Surrogate-model predictions for possibly hypothetical materials:

- yttrium oxide (110) with a copper (001) overlayer: ML-r2SCAN+rVV10 with HSE06 band edges n-SBH 2.30 eV
- double-layer Pt2TlSe3: ML-r2SCAN+rVV10 (remark: this method failed a lab check) ideal work of separation 0.478 J m⁻²
- Hf3Ti4PbO16 (space group I41md, #109): ML-r2SCAN hole effective mass 2.06 m₀
- Na5Mg2Zn3Sb5 (space group P21, #4): ML-HSE06 electronic dielectric constant 9.7
- ML molybdenum disulfide on a zirconium ditelluride electrode: ML-r2SCAN+rVV10 unrelaxed work of separation W_sep 0.26 J m⁻²
- Li5Si6Ge9P15(211) surface (space group I4132, #214): ML-r2SCAN surface formation energy 0.82 J m⁻²
- Cu3GaAl8O15 (space group P1, #1), single Al ↔ Cu site swap, charge: 0: ML-r2SCAN formation energy of a close antisite pair 2.69 eV
- C10H6O2N2F6(1-11) surface (space group P-1, #2): ML-r2SCAN+rVV10 valence band maximum below the vacuum level 6.34 eV
- Ca2Y3Si2Ag7Te14 (space group C2, #5): ML-HSE06 electronic dielectric constant 8.3
- Ca2Ag3F8 (space group P41212, #92): ML-r2SCAN ΔHf -2.54 eV atom⁻¹
- TiN(001) on NiSi(210) (MnP structure): ML-r2SCAN+rVV10 (remark: this method failed a lab check) work of separation W_sep 1.74 J m⁻²
- BaIn2O4 (space group P21/m, #11), point defect V_In, growth conditions giving the lowest defect formation energy: ML-r2SCAN with HSE06 band edges (remark: further charges may be stable) formation energy with the Fermi level at midgap 3.63 eV
- Co5AlO8 (space group Cm): ML-HSE06 electronic dielectric constant 5.38
- Ca2MgPt2 (space group P-4m2): ML-r2SCAN r2SCAN plasma frequency 3.95 eV
- CoNiGa2(210) surface (space group Fm-3m, #225): ML-RPBE Ead of H using RPBE -0.14 eV
- Ba24Ti10Sb5 (space group I4/mmm, #139), Sb vacancy (V_Sb) diffusion, path: the easiest: ML-r2SCAN+rVV10 on a learned potential's paths migration barrier Em 1.94 eV
- Mg5SSe4(210) surface (space group Pbca, #61): ML-r2SCAN surface formation energy 0.44 J m⁻²
- amorphous Mg36Sb5Se59: ML-r2SCAN+rVV10 (remark: a learned potential made the glass) Young's modulus 39.5 GPa
- CsBi2 (space group Fd-3m): ML-r2SCAN ΔHf -0.36 eV atom⁻¹
- Ni2RuZnN(101) surface (space group P4/mmm, #123): ML-r2SCAN surface formation energy 1.85 J m⁻²
- AuPrO4 (space group Imma, #74): ML-HSE06 electronic dielectric constant 5.10
- LiCoAs4O8 (space group R-3m), neutral O vacancy, O-rich: ML-r2SCAN formation energy 3.18 eV
- Mg3In2GaSb3Se3 (space group P3m1, #156): ML-HSE06 ΔHf -0.71 eV atom⁻¹
- Th2Ge2O7 (space group C2, #5): ML-r2SCAN rigidity modulus 47.1 GPa